At the ML-r2SCAN+rVV10 level, MgCo in Amm2 shows a compression modulus of 78 GPa.
At the ML-r2SCAN+rVV10 level, a-Te-Sb-As (32 at.% Sb and 24 at.% As, balance Te) (remark: a learned potential made the glass) shows a formation energy per atom (E_form) of 0.06 eV per atom.
According to ML-r2SCAN meta-GGA, Y3Pt3Mg2Pb in Amm2 has an estimated energy band gap of 0.00 eV.
At the ML-r2SCAN+rVV10 level, CaBr2 in P-62m shows a hole effective mass of 1.59 m₀.
According to ML-HSE06+SOC, the junction between germanium and SiGe (Ge content 3.125%), coherently strained to (001)-oriented Si0.03125Ge0.96875 (remark: this method failed a lab check) has a valence-band edge of Ge above that of Si0.96875Ge0.03125 of 0.51 eV.
At the ML-r2SCAN+rVV10 with HSE06 band edges level, tetragonal zinc diphosphide (001)/rhombohedral iron borate (0001) shows a valence-band edge of ZnP2 above that of FeBO3 of 2.06 eV.
According to ML-HSE06 hybrid DFT, amorphous Si83La17 oxide (remark: a learned potential made the glass) has an estimated gap with tail states of 5.87 eV.
At the ML-r2SCAN meta-GGA level, amorphous N57Y43 oxide (remark: a learned potential made the glass) shows a static k value of 11.9.
At the ML-r2SCAN meta-GGA level, Ba2GeNi2N2 (001) in Cmce shows a work function of 1.90 eV.
At the ML-r2SCAN meta-GGA level, Al2Ga4Te3As2Se3 (2-11) in P-1 shows a γ_surf of 0.45 J/m^2.
At the ML-r2SCAN meta-GGA level, MgTiNiZn in F-43m shows a ΔEf of -0.21 eV per atom.
At the ML model of the study of adsorption in HSE06 (starting from r2SCAN's structures) level, HgZn2Si3As6 (011) in Fdd2 shows a H adsorption energy (HSE06) of -0.26 eV.